These calculated values have been blurred a little, so none is exact

A nearest-neighbor pair of a fluorine interstitial and indium replacing a silicon atom in silicon was studied in approximate HSE06, where its charge-neutral pair binding energy equals 1.96 eV.
Within approximate HSE06, a nearest-neighbor pair of nitrogen replacing an oxygen atom and aluminum substituting for hafnium in Hf0.5Zr0.5O2 in hafnia's polar orthorhombic form, with Hf and Zr in alternate (001) planes is found to have a binding energy with the Fermi level at the conduction band's bottom of -0.1 eV.
One Zr atom in place of a host Al atom and C substituting for O side by side in α-Al2O3 was studied in approximate HSE06 (remark: C_O–Zr_Al(-3) has rearranged away from the named sites; the host may rearrange around C_O–Zr_Al(-3)), where its complex binding energy with E_F at the conduction band's bottom equals -0.18 eV.
Within approximate HSE06, a vacancy of Si next to interstitial F in 4H-SiC (remark: v_Si–F_i can rearrange into a lower defect; v_Si can rearrange into a lower defect) is found to have a binding energy with the Fermi level at mid-gap of 3.62 eV.
A complex of a single Si atom replacing Hf and Y occupying one Hf site at nearest-neighbour separation in monoclinic HfO2 was studied in approximate HSE06 (remark: some electrons of Si_Hf–Y_Hf(-3) may be the host's own; some electrons of Si_Hf(-2) may be the host's own), where its energy lowering upon pairing, Si_Hf(-2) + Y_Hf(-1) → Si_Hf–Y_Hf(-3) equals -0.19 eV.
A nearest-neighbor pair of a zinc atom occupying a gallium site and germanium on the gallium site in wurtzite GaN was studied in approximate HSE06, where its pair binding energy (Ge_Ga(+1) + Zn_Ga(-1) → Ge_Ga–Zn_Ga(0)) equals 0.73 eV.